Estimated by a model fitted to DFT

| crystal | theory | remark | W$_{sep}$ [J m⁻²] |
|---|---|---|---|
| Ta$_2$Si(101) covered by TiTe$_2$(0001) | ML-r2SCAN+rVV10 | - | 1.4 |
| hexagonal GaN(0001)B covered by Cu$_3$Sn(100) | ML-r2SCAN+rVV10 | this method failed a lab check: work of separation | 2.2 |
| Pm-3n W(100) on I4/mcm Ni2B(101) | ML-r2SCAN+rVV10 | - | 5.4 |
| Pa-3 PdAs2(100) on Fm-3m VN(100) | ML-r2SCAN+rVV10 | - | 1.7 |
| NiSi$_2$(110) covered by Mo$_3$Ge(100) | ML-r2SCAN+rVV10 | - | 3.1 |
| CsAuCl$_3$(001) covered by TiGa$_3$(001) | ML-r2SCAN+rVV10 | this method failed a lab check: work of separation | 0.4 |
| Ga$_2$Te$_5$(101) covered by Hf$_2$Si(101) | ML-r2SCAN+rVV10 | this method failed a lab check: work of separation | 2.2 |
| RbHoO$_2$(10$\bar{1}$1) covered by 1T'-MoTe$_2$(001) | ML-r2SCAN+rVV10 | this method failed a lab check: work of separation | 0.4 |